Machine-learning estimates, not calculations

The Mo_Ga-V_Ga pair in β-Ga2O3 was studied in ML-predicted HSE06, where its binding energy (positive if they attract) (Mo_Ga(+2) + v_Ga(-1) → Mo_Ga–v_Ga(+1)) equals 2.12 eV.
Within estimated HSE06, Zn occupying one Al site and the K_Al substitutional defect on neighbouring sites in θ-Al2O3 is found to have a binding energy for K_Al(0) + Zn_Al(-1) → K_Al–Zn_Al(-1) of 0.56 eV.
Within ML-HSE06, a single K atom replacing Mg and Nb occupying one Mg site on neighbouring sites in periclase (MgO) is found to have a binding energy (positive if they attract) (between neutral defects) of 5.15 eV.
The Cl_O-Zr_In pair in bixbyite In2O3 (Ia-3) was studied in estimated HSE06, where its Fermi-level-dependent binding energy at the host's own trapped hole's level equals -0.59 eV.
Within ML-estimated HSE06, a vacancy of Hf next to interstitial Cr in monoclinic HfO2 (remark: shallow levels aren't counted) is found to have a +2/+1 ionization level above the VBM of 1.68 eV.
Within ML-estimated r2SCAN, the 0 state of the Co interstitial in SiC (3C) is found to have an energy barrier for diffusion (excluding formation) of 1.84 eV.
Ca in place of one Be atom paired with a N interstitial in wurtzite BeO was studied in ML-HSE06, where its equilibrium binding energy at the valence band's top equals -0.01 eV.
Within estimated HSE06, Sc substituting for Si and Li at an interstitial site on neighbouring sites in silicon is found to have a binding energy for Sc_Si(-1) + Li_i(+1) → Sc_Si–Li_i(0) of 0.72 eV.